Properties predicted by machine learning for materials that may not exist

When Fm-3m HfB12(111) on P63/mmc WS2(0001) is calculated with ML-r2SCAN+rVV10 with HSE06 band edges (remark: this method failed a lab check), the electron injection barrier is 0.78 eV.